Estimates from a network trained on simulations (not simulated directly):

According to ML-DD-r2SCANH with spin-orbit coupling, Hf1 O4 Pt1 (space group Cmmm, no. 65) has a DD-r²SCANH E_g(min. direct) − E_g(fundamental) of 0.011 eV.